Estimated by a model fitted to DFT

β-carborundum, O-Ti pair (Oᵢ–Ti_Si); ML-HSE; binding energy (positive if they attract) (between neutral defects) 0.79 eV